Estimated by a model fitted to DFT

Q: What does estimated r2SCAN+rVV10 give for Hf₃AlN (010) on top of Sc₂Si₂O₇ (010) (remark: this method failed a lab check: work of separation)?
A: The work of separation is 2.06 J/m².

Q: What does estimated r2SCAN+rVV10 give for P63/mmc Ti2AlN(0001) on Pm-3m Ni3Ge(100)?
A: The work of separation is 6.27 J/m².

Q: What does estimated r2SCAN+rVV10 give for NaCl (100) on top of triclinic HfZrO₄ (101) [baddeleyite (-101)]?
A: The work of separation is 0.55 J/m².

Q: What does estimated r2SCAN+rVV10 give for NdAlO₃ (112̄0) on top of ferroelectric orthorhombic HfO₂ (110)?
A: The work of separation is 2.46 J/m².

Task: estimate the estimated r2SCAN+rVV10 result for SrHg (110) on top of Si₂CN₄ (100) (remark: this method failed a lab check: work of separation).
Answer: work of separation 1.37 J/m²

Q: What does estimated r2SCAN+rVV10 give for Hf₂Si (001) on top of SnO₂ (110) (remark: this method failed a lab check: work of separation)?
A: The work of separation is 3.56 J/m².

Task: estimate the estimated r2SCAN+rVV10 result for MgAg (100) on top of CoSi₂ (110).
Answer: work of separation 2.25 J/m²

Task: estimate the estimated r2SCAN+rVV10 result for I4/mcm Pt3Ge(101) on P6222 NbGe2(0001).
Answer: work of separation 3.4 J/m²

Task: estimate the estimated r2SCAN+rVV10 result for R-3 Mo3Te4(01-12) on F-43m ZnSe(110) (remark: this method failed a lab check: work of separation).
Answer: work of separation 0.32 J/m²

Task: estimate the estimated r2SCAN+rVV10 result for Fm-3m Ir(110) on P3121 BiPO4(10-10) (remark: this method failed a lab check: work of separation).
Answer: work of separation 1.58 J/m²

Q: What does estimated r2SCAN+rVV10 give for CoGa (111) on top of BeTe (111)A (remark: this method failed a lab check: work of separation)?
A: The work of separation is 2.26 J/m².

Task: estimate the estimated r2SCAN+rVV10 result for Rb₂HgO₂ (001) on top of Ba₂BiSbO₆ (101̄4).
Answer: work of separation 0.29 J/m²

Task: estimate the estimated r2SCAN+rVV10 result for Nb₄N₅ (100) on top of CaO (100) (remark: this method failed a lab check: work of separation).
Answer: work of separation 1.12 J/m²

Task: estimate the estimated r2SCAN+rVV10 result for AcH₂ (111) on top of InP (111)B (remark: this method failed a lab check: work of separation).
Answer: work of separation 2 J/m²

Q: What does estimated r2SCAN+rVV10 give for Ba₃SnO (100) on top of Re (0001)?
A: The work of separation is 2.19 J/m².

Q: What does estimated r2SCAN+rVV10 give for Fddd InOF(101) on C2/m SrBi2O4(100)?
A: The work of separation is 0.49 J/m².

Q: What does estimated r2SCAN+rVV10 give for TaO₂ (110) on top of ScAl₃ (111)?
A: The work of separation is 1.87 J/m².

Q: What does estimated r2SCAN+rVV10 give for WC (101̄0) on top of Ca₂GeO₄ (100) (remark: this method failed a lab check: work of separation)?
A: The work of separation is 0.62 J/m².

Task: estimate the estimated r2SCAN+rVV10 result for Cu (110) on top of K₃Sb (0001) (remark: this method failed a lab check: work of separation).
Answer: work of separation 0.88 J/m²

Q: What does estimated r2SCAN+rVV10 give for BaAg₂ (112) on top of Mo₃B₂ (100)?
A: The work of separation is 2.15 J/m².

Q: What does estimated r2SCAN+rVV10 give for NiMnSb (100) on top of Ba₃TiS₅ (001) (remark: this method failed a lab check: work of separation)?
A: The work of separation is 1.16 J/m².

Task: estimate the estimated r2SCAN+rVV10 result for InSb (110) on top of Bi₂O₂Se (101).
Answer: work of separation 0.36 J/m²

Task: estimate the estimated r2SCAN+rVV10 result for Mo (100) on top of GdVO₄ (100) (remark: this method failed a lab check: work of separation).
Answer: work of separation 1.9 J/m²

Q: What does estimated r2SCAN+rVV10 give for Ru(0001) on BaF2(111) (fluorite structure) (remark: this method failed a lab check: a work of adhesion's change between two substrates)?
A: The work of separation is 0.64 J/m².